# Output of a DFT surrogate for materials that may not exist (not first-principles results)

crystal; space group; case; functional; remark; result
SnO₂; Fdd2; (210) surface, from the bulk band edges; ML-hybrid DFT (HSE06); -; ionization potential 9.3 eV
amorphous YNbSiOx (Y:Nb:Si = 48:33:19); -; -; ML-r2SCAN+rVV10; a learned potential made the glass; formation energy -3.4 eV/atom